Calculated results with some random noise added

monoclinic ZrO2 (P21/c), La substituting for Zr by approximate HSE06 (remark: the host may rearrange around La_Zr(+1); the host may rearrange around La_Zr(+2)) -> +2/+1 thermodynamic level below the CBM 4.57 eV